According to ML-r2SCAN+rVV10 with HSE06 band edges, Ni on In's site in CdInPS (R3m) (in the growth that favours it most) (remark: further charges may be stable) has a formation energy with Fermi level in mid gap of 2.07 eV.